# Predictions of a model fitted to DFT for materials that may not exist

We ran ML-r2SCAN+rVV10 on melt-quenched amorphous B30C70 (3.042 g/cc) (remark: a learned potential made the glass) and found that its ΔE_form is 0.54 eV atom⁻¹.

When melt-quenched amorphous Al0.4La0.38Zr0.17Sc0.05O0.43N0.77 is calculated with ML-r2SCAN+rVV10 (remark: a learned potential made the glass), the ΔE_form is -2.20 eV atom⁻¹.

We ran ML-r2SCAN+rVV10 on melt-quenched amorphous SnO2–MgO–In2O3–HfO2 (49.5 mol% SnO2, 32.3 mol% MgO, 7.5 mol% In2O3, 10.8 mol% HfO2) (remark: a learned potential made the glass) and found that its ΔE_form is -2.27 eV atom⁻¹.

When amorphous Y52Al23Pb16Zn9 oxide is calculated with ML-r2SCAN+rVV10 (remark: a learned potential made the glass), the ΔE_form is -3.19 eV atom⁻¹.

We ran ML-r2SCAN+rVV10 on melt-quenched amorphous SiO2-TeO2 (molar ratio 68:32) (remark: a learned potential made the glass) and found that its ΔE_form is -2.35 eV atom⁻¹.

We ran ML-r2SCAN+rVV10 on melt-quenched amorphous Te62Si24Ge14 (remark: a learned potential made the glass) and found that its ΔE_form is 0.04 eV atom⁻¹.

When amorphous Mo46Al36Pb18 oxide is calculated with ML-r2SCAN+rVV10 (remark: a learned potential made the glass), the ΔE_form is -2.49 eV atom⁻¹.

We ran ML-r2SCAN+rVV10 on melt-quenched amorphous Si71Ge29 (remark: a learned potential made the glass) and found that its ΔE_form is 0.19 eV atom⁻¹.